Estimates, from a fitted model

Subject: PdRh4 (P63/mmc) ML-estimated bulk modulus
Hi, the value is 200 GPa.